Estimated by a model fitted to DFT

Crystal	Theory	Remark	Work of separation [J/m²]
Fm-3m Pd(111) on R-3m LiCoO2(10-14)	surrogate r2SCAN+rVV10	this method failed a lab check: work of separation	1.72
tetragonal VNi3(112)/η′-Cu6Sn5(110) junction	surrogate r2SCAN+rVV10	-	3.08
P42/mnm MoO2(100) on C2/m As2Te3(001)	surrogate r2SCAN+rVV10	this method failed a lab check: work of separation	0.32
tetragonal Ta2Ni(110)/rhombohedral ZnPdF6(0001) junction	surrogate r2SCAN+rVV10	this method failed a lab check: work of separation	6.73
C2/m Ga2O3(100) on F-43m ScAuSn(110)	surrogate r2SCAN+rVV10	-	0.93
tetragonal Nb5Se4(100)/indium monoselenide (0001) (P6_3/mmc) junction	surrogate r2SCAN+rVV10	this method failed a lab check: work of separation	0.15
rhombohedral SnSb2Te4(0001)/monoclinic HZO(001) [ferroelectric hafnia (100)] junction	surrogate r2SCAN+rVV10	-	0.33
tetragonal PdHg(110)/C49 zirconium disilicide (021) junction	surrogate r2SCAN+rVV10	-	2.2
zinc-blende beryllium telluride (100)/cation-ordered rock-salt lithium orthoniobate (100) junction	surrogate r2SCAN+rVV10	-	1.07
tetragonal trinickel phosphide (100)/orthorhombic bismuth indate (010) junction	surrogate r2SCAN+rVV10	this method failed a lab check: work of separation	1.53
β-ZrMo2O8(001)/perovskite lanthanum rhodate (001) junction	surrogate r2SCAN+rVV10	-	1.42
Pnma Sr2Si(100) on R-3c Ga2O3(10-11)	surrogate r2SCAN+rVV10	-	2.13
cubic TiIr3(111)/cubic SrPd2(111) junction	surrogate r2SCAN+rVV10	-	3
monoclinic niobium ditelluride (20-1)/rock-salt sodium iodide (110) junction	surrogate r2SCAN+rVV10	this method failed a lab check: work of separation	0.22
Fm-3m Co(100) on Pm-3m NbRh3(100)	surrogate r2SCAN+rVV10	-	4.82
tetragonal titanium aluminide (110)/tetragonal BaHfN2(001) junction	surrogate r2SCAN+rVV10	this method failed a lab check: work of separation	1.53
tetragonal copper dialuminide (211)/L12 ThRh3(111) junction	surrogate r2SCAN+rVV10	-	3.84
tetragonal niobium phosphide (001)/hexagonal hafnium(0001) junction	surrogate r2SCAN+rVV10	-	4.47
antiperovskite Ti3AlN(110)/orthorhombic platinum digermanide (110) junction	surrogate r2SCAN+rVV10	-	4.3
P6/mmm HfB2(11-20) on Cmcm HfSi2(010)	surrogate r2SCAN+rVV10	-	4.33
monoclinic zinc metavanadate (10-1)/tetragonal Ba2ZrO4(110) junction	surrogate r2SCAN+rVV10	-	0.96
hexagonal tantalum disilicide (0001)/hexagonal vanadium diboride (10-11) junction	surrogate r2SCAN+rVV10	-	3.7
cubic boron arsenide (110)/monoclinic magnesium metavanadate (001) junction	surrogate r2SCAN+rVV10	-	1.31
NiAl(110) on Zr-ended SrZrO3(101) (orthorhombic perovskite structure)	surrogate r2SCAN+rVV10	this method failed a lab check: a work of adhesion's change between two substrates	1.39
α-V2C(111)/zinc-blende zinc telluride (110) junction	surrogate r2SCAN+rVV10	this method failed a lab check: work of separation	1.96
Pnma Nb2C(011) on Cmcm YGe3(001)	surrogate r2SCAN+rVV10	-	2.62
orthorhombic Pt2Ge3(100)/cubic beryllium sulfide (111)A junction	surrogate r2SCAN+rVV10	this method failed a lab check: work of separation	1.34
Cu3Au-type PaIr3(111)/cubic strontium chloride (111) junction	surrogate r2SCAN+rVV10	this method failed a lab check: work of separation	0.7
cubic LaCd(100)/cubic ZrIr3(111) junction	surrogate r2SCAN+rVV10	-	3.39
P2/c MgWO4(010) on I41/a BaAu2O4(110)	surrogate r2SCAN+rVV10	-	0.73
trigonal ThCu2P2(10-11)/chalcopyrite silver indium telluride (110) junction	surrogate r2SCAN+rVV10	-	0.65
orthorhombic chrome carbide (100)/cubic ZrIr3(110) junction	surrogate r2SCAN+rVV10	-	5.53